VAgGa (P21/m); ML-r²SCAN; elastic constant (C11) 167 GPa
Hf3Zr2Sc2N7 (R-3m, rhombohedral); ML-r²SCAN; elastic constant (C11) 482 GPa